Ca1 Ni1 O3 (space group Pnma, orthorhombic), O vacancy migration, path: the easiest by ML-r2SCAN+U on a learned potential's paths -> diffusion energy barrier 1.17 eV
C2 Cl1 K1 N2 (space group C2/m, monoclinic) by ML-r2SCAN+rVV10 -> ΔEf -0.40 eV per atom
Zn₀.₁₈₇₅Cd₀.₄₃₇₅Mg₀.₃₇₅S/Si₁₋ₓGeₓ (x = 0.96875) interface, pseudomorphic on ZnS₀.₆₂₅Te₀.₃₇₅(110) by ML-HSE06 + SOC (remark: this method failed a lab check) -> valence-band edge of the first layer above that of the second layer -2.32 eV
In2 Se3 (space group Cc, monoclinic), Cu at the In position (Cu_In) by ML-DFT-HSE06 (remark: further charges may be stable) -> (0/-) thermodynamic transition level above the valence band edge 0.29 eV
Cu1 Ni2 Zn6 (space group P3̄m1, trigonal) by ML-DFT-r2SCAN -> predicted energy band gap 0.00 eV
cubic InSb (100)/cubic YP (100) junction by ML-r2SCAN+rVV10 (remark: this method failed a lab check) -> work of separation per unit area 0.76 J/m^2
In1 O4 P1 (space group Cmcm, orthorhombic), Cl at the O position (Cl_O), at the allowed chemical potentials that minimize its formation energy by ML-r2SCAN with HSE06 band edges (remark: further charges may be stable) -> ΔHf (EF = E_VBM + Eg/2) 1.07 eV
As (space group I41/amd), dilute Sr solute by ML-DFT-r2SCAN -> impurity solution energy relative to its pure element -1.43 eV